Surrogate-model predictions for known or invented materials (not calculations)

Formula; Space group; Functional; Bulk modulus [GPa]
Ir2ZnAl2; P-3m1; ML-r2SCAN+rVV10; 185
Ti9Si2Sn3Se5; P-3m1; ML-GGA-PBEsol; 97